- Ti₂SiN₄ in P-42m: ML-HSE E_form -1.21 eV per atom
- NdHTi₂O₄F₂ in P2₁: ML-r²SCAN+rVV10 effective mass (holes) 5.5 mₑ